Surrogate-model predictions

hexagonal Sr (0001)/AlB2-type YSi<sub>2</sub> (10-11) by ML-estimated r2SCAN+rVV10 => separation work 1.48 J/m2
rhombohedral TlErS<sub>2</sub> (0001)/cubic Ge (100) by ML-estimated r2SCAN+rVV10 => separation work 0.42 J/m2
cubic YSe (100)/cubic ScPt<sub>3</sub> (110) by ML-estimated r2SCAN+rVV10 => separation work 3.01 J/m2
C40 TaGe<sub>2</sub> (10-10)/orthorhombic AgCuS (010) by ML-estimated r2SCAN+rVV10 (remark: this method failed a lab check: work of separation) => separation work 1.84 J/m2